Machine-learning estimates, not calculations

surrogate HSE06 run on wurtzite ZnO (space group P63mc), C_i-O_i pair (remark: shallow levels aren't counted) finished: transition level for +1/0 relative to the VBM = 1.9 eV
ML-HSE06 run on wurtzite AlN, nearest-neighbor pair of a Sn_Al substitution and a S_N substitution (remark: shallow levels aren't counted) finished: +2/0 thermodynamic level (from VBM) = 3.56 eV
ML-HSE06 run on zircon, ZrSiO4, Li on Si's site next to interstitial C (remark: shallow levels aren't counted) finished: ε(-1/-2) above the valence band maximum = 4.45 eV
estimated HSE06 run on β-Si3N4 (space group P63/m), Mg on the Si site next to a Li_i interstitial (remark: shallow levels aren't counted) finished: ε(-1/-3) referenced to the valence band edge = 5.76 eV